amorphous In–Al–Si–O (26.1 at.% In, 11.5 at.% Al, 2 at.% Si and 60.4 at.% O) was studied in ML-DFT-r2SCAN (remark: a learned potential made the glass), where its static dielectric constant ε0 equals 13.4.
Within ML-DFT-r2SCAN, amorphous Mg–Nb–O (30.4 at.% Mg, 11.2 at.% Nb and 58.4 at.% O) (remark: a learned potential made the glass) is found to have a static dielectric constant ε0 of 15.1.
Rb2PoCl4 (I4/mmm) was studied in ML-r2SCAN+rVV10, where its formation energy equals -1.69 eV/atom.
YMgPt2Zn2 intermetallic (P-3m1, #164) was studied in ML-DFT-r2SCAN, where its compression modulus equals 110 GPa.